Estimated by a model fitted to DFT

Ca₄P₂O(001) with a Ba₅Sb₄(100) overlayer was studied in surrogate r2SCAN+rVV10, where its work of separation (WoS) equals 0.56 J/m2.
Fd-3m ZrMo2(111) on Pnnm CrB4(001) was studied in surrogate r2SCAN+rVV10, where its work of separation (WoS) equals 5.5 J/m2.
Within surrogate r2SCAN+rVV10, the SrF₂(110)–Pd(001) interface (remark: this method failed a lab check: a work of adhesion's change between two substrates) is found to have an interfacial cleavage energy of 0.64 J/m2.
SrSnO₃(001) with a NaCl(110) overlayer was studied in surrogate r2SCAN+rVV10, where its work of separation (WoS) equals 0.98 J/m2.
Within surrogate r2SCAN+rVV10, R-3m RbNdO2(0001) on C2/m In2Si2O7(010) is found to have a work of separation (WoS) of 0.95 J/m2.
Within surrogate r2SCAN+rVV10, TiSi₂(010) [Fddd] with a Pt₃Si(11-1) overlayer is found to have a work of separation (WoS) of 3.87 J/m2.
Within surrogate r2SCAN+rVV10, FeNi₃(110) with a PtTe₂(0001) overlayer is found to have a work of separation (WoS) of 2.19 J/m2.
Within surrogate r2SCAN+rVV10, the quartz-structured GeO₂(0001)–Os(0001) interface (remark: this method failed a lab check: a work of adhesion's change between two substrates) is found to have an interfacial cleavage energy of 0.68 J/m2.
Ba₃MgNb₂O₉(11-20) with a SrTl(110) overlayer was studied in surrogate r2SCAN+rVV10 (remark: this method failed a lab check: work of separation), where its work of separation (WoS) equals 1.28 J/m2.
Mg(0001) on VB(101) (CrB structure) was studied in surrogate r2SCAN+rVV10 (remark: this method has passed no lab check, and failed one on pairs that react), where its interfacial cleavage energy equals 2.43 J/m2.
YGa₂(0001) with a ZrSiSe(001) overlayer was studied in surrogate r2SCAN+rVV10, where its work of separation (WoS) equals 2 J/m2.
Fm-3m Ac(111) on P-6m2 WN(10-12) was studied in surrogate r2SCAN+rVV10, where its work of separation (WoS) equals 3.08 J/m2.
Within surrogate r2SCAN+rVV10, Ho(10-11) with a ThIr₅(10-10) overlayer is found to have a work of separation (WoS) of 4.53 J/m2.
Mg₂PN₃(100) with a MnBi(10-10) overlayer was studied in surrogate r2SCAN+rVV10 (remark: this method failed a lab check: work of separation), where its work of separation (WoS) equals 0.45 J/m2.
Within surrogate r2SCAN+rVV10, MnIr(112) with a ZrTe(10-10) overlayer is found to have a work of separation (WoS) of 1.89 J/m2.
Within surrogate r2SCAN+rVV10, tetragonal HfO₂(100) with a PrN(100) overlayer is found to have a work of separation (WoS) of 1.3 J/m2.
Within surrogate r2SCAN+rVV10, VNi₃(101) with a Hf(0001) overlayer is found to have a work of separation (WoS) of 5.13 J/m2.
Within surrogate r2SCAN+rVV10, LaZn₅(11-21) with a V₂C(111) overlayer is found to have a work of separation (WoS) of 3 J/m2.
MgTe₂(100) with a V₃Sb(110) overlayer was studied in surrogate r2SCAN+rVV10 (remark: this method failed a lab check: work of separation), where its work of separation (WoS) equals 3.05 J/m2.
Pm-3n Nb3Te(111) on Fm-3m Mg2Si(111) was studied in surrogate r2SCAN+rVV10 (remark: this method failed a lab check: work of separation), where its work of separation (WoS) equals 2.55 J/m2.
NaF(100) with a TiSi₂(001) [Fddd] overlayer was studied in surrogate r2SCAN+rVV10 (remark: this method failed a lab check: work of separation), where its work of separation (WoS) equals 0.53 J/m2.
Ta₂Si(101) with a HoAs(100) overlayer was studied in surrogate r2SCAN+rVV10, where its work of separation (WoS) equals 2.14 J/m2.
Within surrogate r2SCAN+rVV10, YAlO₃(100) with an α-W(110) overlayer (remark: this method failed a lab check: work of separation) is found to have a work of separation (WoS) of 1.95 J/m2.
Ag₂ZnSiS₄(010) with a Ta₂Ni(211) overlayer was studied in surrogate r2SCAN+rVV10 (remark: this method failed a lab check: work of separation), where its work of separation (WoS) equals 2.24 J/m2.